Learned estimates of DFT results for known or invented materials (not simulated directly).

We ran ML-r²SCAN on Ba2InIr in Amm2 and found that its plasma frequency ωp is 2.66 eV.
When Pd12Au3Al in P4/mmm is calculated with ML-r²SCAN, the plasma frequency ωp is 4.98 eV.